Learned estimates of DFT results for materials that may not exist:

Crystal, Symmetry, Case, Theory, Remark, Charge-state transition level (+/0) referenced to the VBM [eV]
Sn(IO₃)₄, P1̄, Sb replacing Sn, ML-r²SCAN+rVV10 with HSE06 band edges, further charges may be stable, 3.0
Ti₃GeO₈, C222, missing Ti atom, ML-r²SCAN with HSE06 band edges, further charges may be stable, 1.2
BeBaO2, I41/amd, F on O's site, ML-DFT-HSE06, further charges may be stable, 4.7
SmSF, P4/nmm, interstitial Sm, ML-DFT-HSE06, further charges may be stable; 4f levels left out, 2.2
Sr₂OTe, I4̄2d, Sr antisite on the O site, ML-DFT-HSE06, further charges may be stable, 2.5
LiSi₂N₃, Cmc2₁, vanadium replacing Li, ML-DFT-HSE06, further charges may be stable, 4.0
CuGaO₂, R3̄m, Mg replacing Cu, ML-DD-RSH-CAM, further charges may be stable, 2.9
SrGe2As2, P42mc, Se on As's site, ML-DFT-HSE06, further charges may be stable, 0.6
Ca₂InPN₄, P2₁, missing N atom, ML-DFT-HSE06, further charges may be stable, 2.2
SrSeO₃, P2₁/m, Sm replacing Sr, ML-DD-RSH-CAM, further charges may be stable; 4f levels left out, 4.7
Ag₃AsS₄, Pmn2₁, N replacing S, ML-DFT-HSE06, further charges may be stable, 0.1
Cs₃Pd₂, R3̄, missing Cs atom, ML-r²SCAN with HSE06 band edges, further charges may be stable, 0.3